Estimated by a model fitted to DFT

surrogate r2SCAN+rVV10 run on NiSb(10-10)/CuAl(10-1) finished: separation work = 2.3 J/m2
surrogate r2SCAN+rVV10 run on Pt(110)/LiPd(0001) finished: separation work = 3.8 J/m2
surrogate r2SCAN+rVV10 run on YB₆(110)/CoB(210) finished: separation work = 3.2 J/m2
surrogate r2SCAN+rVV10 run on NbAu₂(10-11)/ZnSb₂O₆(100) (remark: this method failed a lab check: work of separation) finished: separation work = 2.4 J/m2
surrogate r2SCAN+rVV10 run on YPt₃(100)/Fe(100) finished: separation work = 4.9 J/m2
surrogate r2SCAN+rVV10 run on ZrTe(10-11)/Ti₃O(10-10) finished: separation work = 2.7 J/m2
surrogate r2SCAN+rVV10 run on Cu₆Sn₅(110)/Ca₃BN₃(110) (remark: this method failed a lab check: work of separation) finished: separation work = 1.3 J/m2
surrogate r2SCAN+rVV10 run on LiPb(10-11)/Ru(10-10) finished: separation work = 2.6 J/m2
surrogate r2SCAN+rVV10 run on P42/nmc HfO2(100) on Fm-3m Cs2PbCl6(110) finished: separation work = 0.5 J/m2
surrogate r2SCAN+rVV10 run on TaSb₂(001)/LaBi(100) finished: separation work = 1.5 J/m2
surrogate r2SCAN+rVV10 run on Nb₂GaC(0001)/KH(100) (remark: this method failed a lab check: work of separation) finished: separation work = 0.8 J/m2
surrogate r2SCAN+rVV10 run on R32 Ni3S2(10-11) on Im-3m Nb(100) finished: separation work = 3.5 J/m2
surrogate r2SCAN+rVV10 run on HfB₂(10-11)/cubic ZnS(110) (remark: this method failed a lab check: work of separation) finished: separation work = 1.4 J/m2
surrogate r2SCAN+rVV10 run on PtSb(10-10)/BaO(100) (remark: this method failed a lab check: work of separation) finished: separation work = 0.5 J/m2
surrogate r2SCAN+rVV10 run on Co₂FeSi(100)/MoN(10-10) finished: separation work = 4.2 J/m2
surrogate r2SCAN+rVV10 run on IrGe(001)/TiO₂(101) (I4₁/amd) (remark: this method failed a lab check: work of separation) finished: separation work = 0.8 J/m2